ZrPt2Ag (I4/mmm) by ML-DFT (r2SCAN) → mean ε2 over 800–2500 nm (interband only, no Drude term) 8.7
Y2MgTiO (No. 123) by ML-DFT (r2SCAN) → mean ε2 over 800–2500 nm (interband only, no Drude term) 25.3
Ba2ZnAu4Ga3 (No. 115) by ML-DFT (r2SCAN) → mean ε2 over 800–2500 nm (interband only, no Drude term) 34.1
Ca2SnBi (No. 123) by ML-r2SCAN+rVV10 → mean ε2 over 800–2500 nm (interband only, no Drude term) 11.3
SrMg2Sn2 (No. 129) by ML-DFT (r2SCAN) → mean ε2 over 800–2500 nm (interband only, no Drude term) 7.7
LuSe2ZrSb2 (No. 107) by ML-DFT (r2SCAN) → mean ε2 over 800–2500 nm (interband only, no Drude term) 11.8
Ca4Zn5Cu24Pd5 (No. 156) by ML-DFT (r2SCAN) → mean ε2 over 800–2500 nm (interband only, no Drude term) 49.3
LaAlGa2 (No. 164) by ML-DFT (r2SCAN) → mean ε2 over 800–2500 nm (interband only, no Drude term) 39.9
La4Mn3Cu10SiH6 (No. 72) by ML-DFT (r2SCAN) → mean ε2 over 800–2500 nm (interband only, no Drude term) 37.4
LaGa2FeNi3Pd16 (No. 129) by ML-DFT (r2SCAN) → mean ε2 over 800–2500 nm (interband only, no Drude term) 49.6
Al6Ni2Ge3Ru5S (No. 6) by ML-DFT (r2SCAN) → mean ε2 over 800–2500 nm (interband only, no Drude term) 17.9
La2Al2Zn2CdInAg2 (No. 166) by ML-DFT (r2SCAN) → mean ε2 over 800–2500 nm (interband only, no Drude term) 35.0
Ag14ZnSi (No. 38) by ML-DFT (r2SCAN) → mean ε2 over 800–2500 nm (interband only, no Drude term) 52.1
Zr4Pd2O (No. 227) by ML-DFT (r2SCAN) → mean ε2 over 800–2500 nm (interband only, no Drude term) 36.5
Zr4GaSi (No. 124) by ML-DFT (r2SCAN) → mean ε2 over 800–2500 nm (interband only, no Drude term) 33.5
Pt4ZnAl3 (R-3m) by ML-DFT (r2SCAN) → mean ε2 over 800–2500 nm (interband only, no Drude term) 15.9